Formula	Symmetry	Method	Average volume per atom [A^3/atom]
Ti2VSi2	P4/mbm	ML-PBEsol	14.1